Surrogate-model predictions

Substitutional niobium on the aluminum site adjacent to interstitial vanadium in corundum (alumina) was studied in ML-estimated HSE06, where its binding energy of the complex (Nb_Al (q = 0) + vanadium_i (q = 0) -> (Nb_Al-vanadium_i) (q = 0), energy cost of separating the pair) equals 1.68 eV. Within ML-estimated HSE06, one F atom in place of a host O atom with a single O interstitial as its nearest neighbour in bixbyite In2O3 (space group Ia-3) is found to have a binding energy (positive if they attract) (F_O(+1) + O_i(0) → F_O–O_i(+1)) of 0.21 eV. A missing O atom paired with a Hf atom at an interstitial site in monoclinic HfO2 (space group P21/c) was studied in estimated HSE06, where its binding energy of the complex formed via v_O(0) + Hf_i(-1) → v_O–Hf_i(-1) equals 2.25 eV. Within estimated HSE06, the nearest-neighbour configuration of interstitial F and the Zr vacancy in baddeleyite (ZrO2) is found to have a pair binding energy for a Fermi level at the conduction band's bottom of 0.09 eV.